Approximate values from a learned model for possibly hypothetical materials (not first-principles results):

- In0.6875Al0.3125As0.25P0.75/Hg0.1875Cd0.8125S on GaAs(001): ML-HSE06+SOC (remark: this method failed a lab check) electron barrier from the first layer into the second -0.9 eV
- Sr2Np3ZnF18 (Cm), (110) surface, from the bulk band edges: ML-r2SCAN meta-GGA ionization potential 6.7 eV